Estimates for ideal, clean interfaces

Q: What does ML-estimated r2SCAN+rVV10 give for cubic LaSe(100) on top of orthorhombic Y3Ge5(001)?
A: The work of separation is 1.3 J m⁻².

Q: What does ML-estimated r2SCAN+rVV10 give for P-6m2 WC(11-20) on F-43m BeS(110) (remark: this method failed a lab check: work of separation)?
A: The work of separation is 1.3 J m⁻².

Q: What does ML-estimated r2SCAN+rVV10 give for tetragonal MgSiAs2(001) on top of tetragonal AlGaAs2(001) [zincblende (100)]?
A: The work of separation is 1.5 J m⁻².

Task: estimate the ML-estimated r2SCAN+rVV10 result for hexagonal LaCu2(10-10) on top of monoclinic TaTe2(20-1).
Answer: work of separation 1.6 J m⁻²

Task: estimate the ML-estimated r2SCAN+rVV10 result for cubic Co2MnSi(111) on top of cubic PrB6(111).
Answer: work of separation 3.1 J m⁻²

Q: What does ML-estimated r2SCAN+rVV10 give for rock salt-type HfN(110) with a Sr(111) overlayer (remark: this method has passed no lab check, and failed one on pairs that react)?
A: The work of separation is 2.1 J m⁻².

Q: What does ML-estimated r2SCAN+rVV10 give for Imm2 SrSi6N8(100) on I-42m Ag2BaGeS4(001)?
A: The work of separation is 1.3 J m⁻².

Q: What does ML-estimated r2SCAN+rVV10 give for cubic SrMg(110) on top of trigonal Pr2O2S(0001) (remark: this method failed a lab check: work of separation)?
A: The work of separation is 0.8 J m⁻².

Task: estimate the ML-estimated r2SCAN+rVV10 result for CuAl2-type Ta2Si(112) with a Cd(0001) overlayer (remark: this method has passed no lab check, and failed one on pairs that react).
Answer: work of separation 2.1 J m⁻²

Q: What does ML-estimated r2SCAN+rVV10 give for body-centered tetragonal In(001) on top of cubic TiRu(100)?
A: The work of separation is 3.1 J m⁻².

Task: estimate the ML-estimated r2SCAN+rVV10 result for CsCl-type HoHg(111) on top of trigonal Tm2O2S(0001) (remark: this method failed a lab check: work of separation).
Answer: work of separation 2 J m⁻²

Q: What does ML-estimated r2SCAN+rVV10 give for P63/mmc Re(0001) on Pm-3m HoRh(111)?
A: The work of separation is 3.9 J m⁻².

Task: estimate the ML-estimated r2SCAN+rVV10 result for tetragonal MoSi2(110) on top of cubic AgCl(100) (remark: this method failed a lab check: work of separation).
Answer: work of separation 1.3 J m⁻²

Task: estimate the ML-estimated r2SCAN+rVV10 result for TiSi2(001) (Fddd) on top of cubic CsPbBr3(100) (remark: this method failed a lab check: work of separation).
Answer: work of separation 1 J m⁻²

Task: estimate the ML-estimated r2SCAN+rVV10 result for orthorhombic CrB(111) on top of tetragonal PbClF(001) (remark: this method failed a lab check: work of separation).
Answer: work of separation 0.5 J m⁻²

Q: What does ML-estimated r2SCAN+rVV10 give for hexagonal Ta5N6(0001) on top of hexagonal Re(10-11)?
A: The work of separation is 3.2 J m⁻².

Q: What does ML-estimated r2SCAN+rVV10 give for L21 Co2MnAl(111) on top of cubic ZrIr3(100)?
A: The work of separation is 5.7 J m⁻².

Task: estimate the ML-estimated r2SCAN+rVV10 result for R-3m PtTe(0001) on P-3m1 Zr5Te6(10-10).
Answer: work of separation 0.5 J m⁻²

Q: What does ML-estimated r2SCAN+rVV10 give for I41/a BaMoO4(101) on I-42d CuGaS2(101)?
A: The work of separation is 0.3 J m⁻².

Task: estimate the ML-estimated r2SCAN+rVV10 result for P6/mmm NbAu2(10-10) on Fm-3m NaCl(100) (remark: this method failed a lab check: work of separation).
Answer: work of separation 0.7 J m⁻²

Task: estimate the ML-estimated r2SCAN+rVV10 result for tetragonal YSi2(001) on top of tetragonal HfH2(101).
Answer: work of separation 2.3 J m⁻²

Task: estimate the ML-estimated r2SCAN+rVV10 result for P-6m2 WN(10-10) on R-3m HgIn(01-12).
Answer: work of separation 0.9 J m⁻²

Q: What does ML-estimated r2SCAN+rVV10 give for rock-salt InTe(100) on top of 1T'-MoTe2(001)?
A: The work of separation is 0.4 J m⁻².

Task: estimate the ML-estimated r2SCAN+rVV10 result for rock salt-type HfN(001) with a CuAu(101) overlayer (remark: this method has passed no lab check, and failed one on pairs that react).
Answer: work of separation 2.7 J m⁻²